1. CaSnO3/K0.5Ag0.5Ta0.75Nb0.25O3 heterostructure, pseudomorphic on CaHf0.5Sn0.5O3(001): an ML model of a dielectric-dependent hybrid+SOC (remark: this method failed a lab check) electron barrier from the first layer into the second -0.69 eV
2. KSb0.25Nb0.75O3/BaSnO3 heterostructure, pseudomorphic on Ba0.5Pb0.5SnO3(001): an ML model of a dielectric-dependent hybrid+SOC (remark: this method failed a lab check) electron barrier from the first layer into the second -0.23 eV
3. PbZrO3/Ba0.5Sr0.5Zr0.25Sn0.75O3 heterostructure, pseudomorphic on PbSnO3(001): an ML model of a dielectric-dependent hybrid+SOC (remark: this method failed a lab check) electron barrier from the first layer into the second 0.20 eV
4. SrGeO3/CaHfO3 on AgSbO3(001): an ML model of a dielectric-dependent hybrid+SOC (remark: this method failed a lab check) electron barrier from the first layer into the second 3.95 eV
5. β-Al1.5In0.25Ga0.25O3/β-Al0.25In0.5Ga1.25O3 heterostructure, pseudomorphic on β-Ga2O3(001): an ML model of a dielectric-dependent hybrid+SOC (remark: this method failed a lab check) electron barrier from the first layer into the second -1.05 eV
6. LaInO3/BaSnO3 heterostructure, pseudomorphic on Ba0.5Pb0.5Zr0.5Sn0.5O3(001): an ML model of a dielectric-dependent hybrid+SOC (remark: this method failed a lab check) electron barrier from the first layer into the second -2.38 eV
7. Sr0.5Ca0.5Hf0.25Sn0.75O3/BaGeO3 heterostructure, pseudomorphic on YInO3(001): an ML model of a dielectric-dependent hybrid+SOC (remark: this method failed a lab check) electron barrier from the first layer into the second -2.88 eV
8. β-Al0.5In0.25Ga1.25O3/β-AlGa0.75In0.25O3 heterostructure, pseudomorphic on β-Al0.5Ga1.5O3(010): an ML model of a dielectric-dependent hybrid+SOC (remark: this method failed a lab check) electron barrier from the first layer into the second 0.41 eV